Rough figures, taken from calculations and perturbed at random

crystal, symmetry, system, theory, remark, result
ferroelectric orthorhombic HfO2, -, one C atom in place of a host O atom and N on the O sublattice on neighbouring sites, approximate HSE06, -, pair binding energy at total charge +1 2.51 eV
4H-SiC, P63mc, "extra, interstitial N atom next to an O atom at an interstitial site", approximate HSE06, N_i–O_i can rearrange into a lower defect; at or just beyond a band edge in HSE06, ε(-1/-3) − E_V 3.01 eV
"Hf0.5Zr0.5O2 in hafnia's polar orthorhombic form, with Hf and Zr in alternate (001) planes", -, complex of C replacing an O atom and a Si atom occupying a Hf site, approximate HSE06, -, E(+2/+1) − E_VBM 3.82 eV
wurtzite GaN, -, boron at a gallium site next to a tin atom occupying a gallium site, approximate HSE06, -, "binding energy, neutral complex from neutral partners -0.14 eV"